Rough figures, taken from calculations and perturbed at random.

For a calcium dopant on a zirconium site complexed with a gallium dopant on a zirconium site in monoclinic ZrO2 (remark: the host may rearrange around Ca_Zr–Ga_Zr(0); the host may rearrange around Ca_Zr(0)), the association energy (neutral pair from neutral constituents, isolated defects minus complex) expected from approximate HSE06 is 0.8 eV.
The approximate HSE06 functional places the association energy (neutral pair from neutral constituents, isolated defects minus complex) for an yttrium dopant on an aluminum site complexed with the nitrogen self-interstitial in wurtzite AlN at about 0.4 eV.
For the association energy (neutral pair from neutral constituents, isolated defects minus complex) of a substitutional aluminum dopant complexed with a substitutional tin dopant in Ge-I, approximate HSE06 yields -0.01 eV.
The approximate HSE06 result for the association energy (neutral pair from neutral constituents, isolated defects minus complex) of a phosphorus dopant on a silicon site complexed with a phosphorus dopant on a silicon site in zircon (ZrSiO4) is 0.5 eV.
In approximate HSE06, the association energy (neutral pair from neutral constituents, isolated defects minus complex) associated with a carbon dopant on a nitrogen site complexed with a hafnium dopant on an aluminum site in wurtzite AlN is about 4.42 eV.
According to approximate HSE06, the association energy (neutral pair from neutral constituents, isolated defects minus complex) for an aluminum dopant on a gallium site complexed with a lithium interstitial defect in beta-Ga2O3 equals -0.1 eV.
The association energy (neutral pair from neutral constituents, isolated defects minus complex) that approximate HSE06 assigns to Sn on Zn's site next to interstitial H in wurtzite ZnO (P63mc) is about 1.2 eV.
The association energy (neutral pair from neutral constituents, isolated defects minus complex) that approximate HSE06 assigns to a hydrogen interstitial defect complexed with a hydrogen interstitial defect in diamond cubic Si (Fd-3m, #227) is about 2.19 eV.
We report the approximate HSE06 association energy (neutral pair from neutral constituents, isolated defects minus complex) for C on Si's site next to Ti on Si's site in β-Si3N4 (P63/m) as about -0.07 eV.
Note that the approximate HSE06 association energy (neutral pair from neutral constituents, isolated defects minus complex) for Ga on Si's site next to Ga on Si's site in diamond cubic Si (Fd-3m) is about 0.69 eV.
The approximate HSE06 functional places the association energy (neutral pair from neutral constituents, isolated defects minus complex) for an oxygen dopant on an arsenic site complexed with a tellurium dopant on an arsenic site in zinc-blende AlAs (F-43m, #216) (remark: the host may rearrange around O_As–Te_As(0)) at 2.07 eV.
For the association energy (neutral pair from neutral constituents, isolated defects minus complex) of Si on In's site next to interstitial O in bixbyite In2O3 (Ia-3), approximate HSE06 yields 1.04 eV.
With approximate HSE06, the association energy (neutral pair from neutral constituents, isolated defects minus complex) for a fluorine dopant on an oxygen site complexed with a lanthanum dopant on a hafnium site in hafnon (HfSiO4) is 6.87 eV.
Note on Cd on In's site next to Se on P's site in zinc-blende InP (F-43m): association energy (neutral pair from neutral constituents, isolated defects minus complex) with approximate HSE06 is about 1.96 eV.
